* LaScO₃/NaNbO₃ heterojunction, coherently strained to (001)-oriented KTaO₃: an ML model of a dielectric-dependent hybrid + SOC (remark: this method failed a lab check) electron barrier from the first layer into the second -3.0 eV
* La₀.₅Bi₀.₅Al₀.₇₅Sc₀.₂₅O₃/CaTi₀.₅Hf₀.₅O₃ heterojunction, coherently strained to (001)-oriented Ba₀.₅Sr₀.₅TiO₃: an ML model of a dielectric-dependent hybrid + SOC (remark: this method failed a lab check) electron barrier from the first layer into the second 0.2 eV
* NaSb₀.₅Nb₀.₅O₃/SrTiO₃ heterojunction, coherently strained to (001)-oriented SrHfO₃: an ML model of a dielectric-dependent hybrid + SOC (remark: this method failed a lab check) electron barrier from the first layer into the second -0.1 eV
* β-Al0.75In0.25GaO3/β-Sc0.75Ga1.25O3 on β-Ga2O3(010): an ML model of a dielectric-dependent hybrid + SOC (remark: this method failed a lab check) electron barrier from the first layer into the second 0.3 eV
* β-Ga₀.₇₅Al₁.₂₅O₃/β-Ga₂O₃ heterojunction, coherently strained to (2̄01)-oriented β-Ga₂O₃: an ML model of a dielectric-dependent hybrid + SOC (remark: this method failed a lab check) electron barrier from the first layer into the second -1.0 eV
* LaSc₀.₂₅Al₀.₇₅O₃/AgSb₀.₅Ta₀.₅O₃ heterojunction, coherently strained to (001)-oriented Ba₀.₅Pb₀.₅TiO₃: an ML model of a dielectric-dependent hybrid + SOC (remark: this method failed a lab check) electron barrier from the first layer into the second -1.9 eV
* SrGe₀.₂₅Sn₀.₇₅O₃/SrTiO₃ heterojunction, coherently strained to (001)-oriented K₀.₅Ag₀.₅Ta₀.₇₅Sb₀.₂₅O₃: an ML model of a dielectric-dependent hybrid + SOC (remark: this method failed a lab check) electron barrier from the first layer into the second 0.2 eV
* β-Ga₂O₃/β-Ga₀.₇₅Al₁.₂₅O₃ heterojunction, coherently strained to (001)-oriented β-Al₀.₇₅In₀.₅Ga₀.₇₅O₃: an ML model of a dielectric-dependent hybrid + SOC (remark: this method failed a lab check) electron barrier from the first layer into the second 1.0 eV
* NaNb₀.₇₅Ta₀.₂₅O₃/Ca₀.₅Pb₀.₅Sn₀.₅Ti₀.₅O₃ heterojunction, coherently strained to (001)-oriented La₀.₅Bi₀.₅AlO₃: an ML model of a dielectric-dependent hybrid + SOC (remark: this method failed a lab check) electron barrier from the first layer into the second 1.1 eV
* PbTiO₃/LaAlO₃ heterojunction, coherently strained to (001)-oriented PbTi₀.₅Ge₀.₅O₃: an ML model of a dielectric-dependent hybrid + SOC (remark: this method failed a lab check) electron barrier from the first layer into the second 2.0 eV
* β-Al1.5In0.25Ga0.25O3/β-Al0.75Ga1.25O3 on β-In0.25Ga1.75O3(010): an ML model of a dielectric-dependent hybrid + SOC (remark: this method failed a lab check) electron barrier from the first layer into the second -0.2 eV
* β-Ga₂O₃/β-Ga₀.₇₅Al₁.₂₅O₃ heterojunction, coherently strained to (001)-oriented β-AlGaO₃: an ML model of a dielectric-dependent hybrid + SOC (remark: this method failed a lab check) electron barrier from the first layer into the second 1.2 eV